Surrogate-model predictions

Crystal, Symmetry, Case, Method, Remark, Result
silicon, -, single Ag atom replacing Si paired with O at an interstitial site at nearest-neighbour distance, ML-estimated HSE06, shallow levels aren't counted, ε(0/-1) − E_V 0.79 eV
bixbyite In2O3, -, calcium at an indium site next to a V_O vacancy, surrogate HSE06, shallow levels aren't counted, position of the +2/+1 level above the VBM 0.07 eV
zinc-blende ZnS, F-43m, "complex of interstitial Fe and an extra, interstitial H atom", ML-HSE06, -, binding energy for all-neutral constituents 1.68 eV
SnO, P4/nmm, "migration of interstitial silicon, tetragonal, charge -2", ML-predicted r2SCAN, -, diffusion barrier 0.95 eV
rutile GeO2, P42/mnm, C on O's site next to Cl on O's site, ML-HSE06, shallow levels aren't counted, ε(0/-1) referenced to the valence band edge 2.49 eV
GaAs, F-43m, "C hopping via vacancies, zinc-blende, on As's site, paired with a vacancy of As, charge -2", ML-HSE06, -, migration barrier 2.61 eV
baddeleyite (ZrO2), -, Al on the Zr sublattice as a nearest neighbour of a single Sn atom replacing Zr, estimated HSE06, -, "complex binding energy, Al_Zr(-1) + Sn_Zr(-2) → Al_Zr–Sn_Zr(-3) 0.13 eV"
tetragonal rutile SnO2, -, "Mo substituting for Sn next to an extra, interstitial N atom", ML-predicted HSE06, -, neutral complex dissociation energy 1.53 eV
zinc-blende ZnTe, -, interstitial Li atom with C occupying one Te site as its nearest neighbour, surrogate HSE06, -, energy gain upon C_Te(0) + Li_i(+1) → C_Te–Li_i(+1) 0.35 eV
monoclinic HfO2, P21/c, Si substituting for Hf directly beside a single Te atom replacing O, surrogate HSE06, shallow levels aren't counted, CBM-referenced depth of ε(0/-2) 0.54 eV
β-Ga2O3, -, La on Ga's site next to Zn on Ga's site, surrogate HSE06, shallow levels aren't counted, energy of the +1/0 transition above the valence band top 0.69 eV
zinc-blende GaP, -, Be substituting for Ga with substitutional Ba on the Ga site as its nearest neighbour, surrogate HSE06, -, complex binding energy with E_F at the valence band's top 0.94 eV
germanium, -, "complex of a Mg_Ge substitution and an extra, interstitial chromium atom", ML-predicted HSE06, -, energy released by the reaction Mg_Ge(-2) + Cr_i(+2) → Mg_Ge–Cr_i(0) 1.54 eV
C-type Sc2O3, -, one C atom in place of a host O atom directly beside Sn at a site normally held by Sc, ML-predicted HSE06, shallow levels aren't counted, (+5/+3) level measured from the valence band maximum 2.27 eV
C-type Y2O3, -, Cu_i-Ni_i complex, estimated HSE06, shallow levels aren't counted, CBM-referenced depth of ε(-1/-2) 0.06 eV
orthorhombic NiSi, -, Lu_Ni-V_Ni pair, ML-estimated r2SCAN, -, migration barrier 2.53 eV
alpha-Al2O3, -, F on O's site next to Fe on Al's site, surrogate HSE06, -, binding energy with the Fermi level at the valence band's top -0.89 eV
α-quartz SiO2, -, interstitial Zr atom carrying total charge +4, ML-r2SCAN, -, migration barrier 1.03 eV
diamond, -, S(i)^+1, ML-predicted r2SCAN, -, migration barrier 2.48 eV
rutile TiO2, -, first-neighbour pair formed by Ag substituting for Ti and a vacancy on the O sublattice, ML-estimated HSE06, -, energy released by the reaction Ag_Ti(0) + v_O(+2) → Ag_Ti–v_O(+2) 0.64 eV
zinc-blende InP, -, pair made of carbon at the indium position and a vanadium interstitial defect, estimated HSE, -, "pairing energy (C_In (q = -1) + vanadium_i (q = 0) -> (C_In–vanadium_i) (q = -1), positive = bound) 1.81 eV"
hexagonal BN, -, substitutional Ag on the B site adjacent to C occupying one B site, ML-estimated HSE06, -, neutral binding energy 3.85 eV
wurtzite ZnO, -, nearest-neighbour configuration of one Cl atom in an interstitial position and a single Li interstitial, ML-estimated HSE06, -, binding energy (positive if they attract) (Fermi level at the valence band's top) -0.23 eV
"hafnon, HfSiO4", -, Al_Si-Cl_O complex, surrogate HSE06, -, binding energy (positive if they attract) (between neutral defects) 6.66 eV
cuprite (Cu2O), -, "interstitial Li paired with an extra, interstitial O atom", ML-estimated HSE06, shallow levels aren't counted, ε(+1/0) − E_V 0.74 eV
CuAu-I ordered InGaAs2, -, "one Si atom in place of a host In atom adjacent to Br on the As sublattice, an ordered alloy", ML-HSE06, -, binding energy at E_F = mid-gap -0.84 eV
"Hf0.5Zr0.5O2 in hafnia's polar orthorhombic form, with Hf and Zr in alternate (001) planes", -, Re on Zr's site next to a vacancy of O, surrogate HSE06, -, complex binding energy for total charge +4 -0.24 eV
rhombohedral LaAlO3, -, Si substituting for Al directly beside C on the O sublattice, ML-predicted HSE06, -, binding energy of the pair in charge state 0 0.66 eV
GaSb-I, -, nearest-neighbor pair of sodium at a gallium site and arsenic in place of one antimony atom, surrogate HSE06, -, stabilization energy of the pair in As_Sb(0) + Na_Ga(0) → As_Sb–Na_Ga(0) 0.45 eV
InGaZnO4, P2/m, "-1 state of diffusing H interstitials, ordered crystalline", surrogate HSE06, -, activation energy for migration 0.84 eV
fluorite CaF2, -, Sc_Ca with a neighbouring V_Ca with charge -1, surrogate r2SCAN, -, rate-limiting migration barrier 2.52 eV
Si2N2O, Cmc21, nearest-neighbour pair of F occupying one O site and the Be-on-Si substitution, ML-HSE06, -, binding energy (positive if they attract) (Be_Si(0) + F_O(+1) → Be_Si–F_O(+1)) 1.5 eV